a-SiO2–WO3 (71 mol% SiO2, 29 mol% WO3) | ML-r²SCAN with HSE06's shift (remark: a learned potential made the glass; this method failed a lab check) | estimated band gap energy by the Tauc method: 4.5 eV
a-Se36Sb35Ge29 | ML-r²SCAN with HSE06's shift (remark: a learned potential made the glass; this method failed a lab check) | estimated band gap energy by the Tauc method: 0.5 eV
a-Al2O3-Sc2O3 (molar ratio 52:48) | ML-r²SCAN with HSE06's shift (remark: a learned potential made the glass; this method failed a lab check) | estimated band gap energy by the Tauc method: 5.7 eV
a-Ta2O5–TiO2–Bi2O3 (42.5 mol% Ta2O5, 42.5 mol% TiO2, 15 mol% Bi2O3) | ML-r²SCAN with HSE06's shift (remark: a learned potential made the glass; this method failed a lab check) | estimated band gap energy by the Tauc method: 4.1 eV
a-Ba0.64Lu0.27Zr0.09O0.49N0.49 | ML-r²SCAN with HSE06's shift (remark: a learned potential made the glass; this method failed a lab check) | estimated band gap energy by the Tauc method: 2.5 eV
a-HfO2–Ta2O5–BaO (75.6 mol% HfO2, 16.3 mol% Ta2O5, 8.1 mol% BaO) | ML-r²SCAN with HSE06's shift (remark: a learned potential made the glass; this method failed a lab check) | estimated band gap energy by the Tauc method: 5.0 eV
a-Sb43Te43In14 | ML-r²SCAN with HSE06's shift (remark: a learned potential made the glass; this method failed a lab check) | estimated band gap energy by the Tauc method: 0.4 eV
a-TiO2-ZrO2-SiO2 (molar ratio 51:36:13) | ML-r²SCAN with HSE06's shift (remark: a learned potential made the glass; this method failed a lab check) | estimated band gap energy by the Tauc method: 4.2 eV